{"formula": "amorphous Sn58Ge32Se10 oxide", "xc": "ML-r2SCAN+rVV10", "remark": "a learned potential made the glass", "modulus of elasticity in tension [GPa]": 91}
{"formula": "Hf0.64Y0.18Ti0.18Ox glass", "xc": "ML-r2SCAN+rVV10", "remark": "a learned potential made the glass", "modulus of elasticity in tension [GPa]": 139}
{"formula": "Se0.48S0.37Ga0.15 glass", "xc": "ML-r2SCAN+rVV10", "remark": "a learned potential made the glass", "modulus of elasticity in tension [GPa]": 16.4}
{"formula": "Ge0.5Zr0.32Al0.1Ta0.08Ox glass", "xc": "ML-r2SCAN+rVV10", "remark": "a learned potential made the glass", "modulus of elasticity in tension [GPa]": 87}
{"formula": "Zr0.67Bi0.14La0.1Hf0.09Ox glass", "xc": "ML-r2SCAN+rVV10", "remark": "a learned potential made the glass", "modulus of elasticity in tension [GPa]": 116}
{"formula": "Ta0.62Ga0.38Ox glass", "xc": "ML-r2SCAN+rVV10", "remark": "a learned potential made the glass", "modulus of elasticity in tension [GPa]": 88}
{"formula": "amorphous Ti41Ge31Al28 oxide", "xc": "ML-r2SCAN+rVV10", "remark": "a learned potential made the glass", "modulus of elasticity in tension [GPa]": 104}
{"formula": "amorphous Ge21Se48Te31", "xc": "ML-r2SCAN+rVV10", "remark": "a learned potential made the glass", "modulus of elasticity in tension [GPa]": 15.8}